Learned estimates of DFT results for materials that may not exist (not calculations).

the interface between Zr3Rh and amorphous SiO2 was studied in ML-r²SCAN (remark: a learned potential made the glass; this method failed a lab check), where its eWF equals 3.61 eV.
Within ML-r²SCAN, the interface between Mo3Ti and amorphous HfO2 (remark: a learned potential made the glass; this method failed a lab check) is found to have an eWF of 3.78 eV.
the interface between largely disordered Al3Zr and amorphous HfSiO4 was studied in ML-r²SCAN (remark: a learned potential made the glass; this method failed a lab check), where its eWF equals 3.87 eV.
Within ML-r²SCAN, the interface between SbMo and amorphous HfSiO4 (remark: a learned potential made the glass; this method failed a lab check) is found to have an eWF of 4.66 eV.
the interface between crystalline Nb3W and amorphous SiO2 was studied in ML-r²SCAN (remark: a learned potential made the glass; this method failed a lab check), where its eWF equals 4.01 eV.
the interface between largely disordered PtRe and amorphous HfO2, with 7 interfacial O atoms per nm² was studied in ML-r²SCAN (remark: a learned potential made the glass; this method failed a lab check), where its eWF equals 5.84 eV.
Ba3Pt on amorphous HfSiO4 was studied in ML-r²SCAN (remark: a learned potential made the glass; this method failed a lab check), where its eWF equals 3.62 eV.
the interface between crystalline Zr3Mo and amorphous ZrO2, with 7 interfacial O atoms per nm² was studied in ML-r²SCAN (remark: a learned potential made the glass; this method failed a lab check), where its eWF equals 3.53 eV.
the interface between crystalline Hf3WC4 and amorphous HfSiO4, with 7 interfacial O atoms per nm² was studied in ML-r²SCAN (remark: a learned potential made the glass; this method failed a lab check), where its eWF equals 4.13 eV.
Within ML-r²SCAN, the interface between NiAu and amorphous ZrO2 (remark: a learned potential made the glass; this method failed a lab check) is found to have an eWF of 4.60 eV.
the interface between crystalline Cr3Pt and amorphous HfSiO4 was studied in ML-r²SCAN (remark: a learned potential made the glass; this method failed a lab check), where its eWF equals 4.58 eV.
Within ML-r²SCAN, the interface between Bi3Sc and amorphous ZrO2, with 7 interfacial O atoms per nm² (remark: a learned potential made the glass; this method failed a lab check) is found to have an eWF of 4.40 eV.